Estimates, from a fitted model

Columns: ML-estimated volume per atom [Å³]; ML-estimated modulus of rigidity [GPa]; ML-estimated bulk modulus [GPa]; ML-estimated formation enthalpy [eV/at.]
Ga2RhBa4Br7S4, 29.5 13.0 28 -1.8
Cl3N, 25.0 4.41 6.8 0.09
Ba3B13, 12.25 124 130 -0.42
BaCaOS, 22.4 32.9 62 -2.7
Cu2TbNbO6, 12.23 52 110 -2.4
Cs2KCrC6N6, 21.3 8.9 19 -0.20
Tl6SC9Cl2N, 20.6 11.9 28 0.14
Nd4Si2S3O7, 15.69 56 110 -3.2
CaPrMo2O8, 14.04 35.4 80 -2.7
CuFe3Pb2O8, 12.90 38.0 90 -1.4
La5Cl8, 29.0 15.6 37 -2.3
Ca2Se3Sb2O2, 22.3 21.0 44 -1.6
monoclinic Dy2S4O11 (C2/c), 14.60 18.2 31 -2.2
monoclinic Y0.01Ga0.99H12C4NO (P21/c), 9.54 5.2 10 -0.28
PH2BrF2, 16.26 4.63 9 -1.2
LiLuS3O8, 13.83 19.6 36 -2.0
BaErLiS3, 23.4 32.0 53 -2.2
Ca2P2S3O15, 13.12 23.2 42 -2.3
CaH2Te2O4, 14.60 19.8 41 -1.4
NaVO5N5H6, 9.97 11.0 22 -0.70
K3NaO2, 19.40 16.0 35 -1.3
Yb4P6O21, 12.70 48.6 80 -3.1
Bi2Te2SeS10, 25.3 13.5 24 -0.12
Fe2H12C14N4O15, 11.42 10.8 17 -0.67
B4Ni5, 8.34 101 230 -0.30
Sr2Zn2TeSO2, 21.2 27.4 62 -2.0
Cs2Nb4O13, 16.34 42.1 76 -2.7
KEuPH3O3, 14.24 17.3 28 -1.8
CsLi3Au, 28.6 6.2 13 -0.23
KTaSe3, 27.1 13.0 28 -1.1
K2Cu0.94FeZn0.06C6O6, 15.93 16.1 42 -0.9
YFeSbAs2O7, 14.43 31.5 64 -2.0